## fcc Cu(111) deposited on rhombohedral Bi(01-12)
ML-r2SCAN+rVV10 results
remark: this method failed a lab check
work of interfacial separation: 1.5 J/m^2

## hexagonal Mg(0001) deposited on delafossite PtCoO2(0001), lattice match 2
ML-r2SCAN+rVV10 results
remark: this method failed a lab check
work of interfacial separation: 5.6 J/m^2

## C2/m NbSb2(10-1) on P-3m1 CaI2(0001), fit 2
ML-r2SCAN+rVV10 results
remark: this method failed a lab check
work of interfacial separation: 0.2 J/m^2

## monoclinic Sr2B2O5(001) deposited on chalcopyrite ZnSnSb2(100)
ML-r2SCAN+rVV10 results
remark: this method failed a lab check
work of interfacial separation: 0.5 J/m^2

## bcc K(110) deposited on tetragonal MgSiAs2(101)
ML-r2SCAN+rVV10 results
remark: this method failed a lab check
work of interfacial separation: 0.9 J/m^2

## orthorhombic BaTiO3(100) deposited on rhombohedral Al2O3(0001), lattice match 2
ML-r2SCAN+rVV10 results
remark: this method failed a lab check
work of interfacial separation: 2.1 J/m^2

## P4132 Ta3Al2C(100) on Pca21 HfO2(100)
ML-r2SCAN+rVV10 results
remark: this method failed a lab check
work of interfacial separation: 2.4 J/m^2

## cubic V3Ge(100) deposited on rock-salt NaI(100)
ML-r2SCAN+rVV10 results
remark: this method failed a lab check
work of interfacial separation: 0.7 J/m^2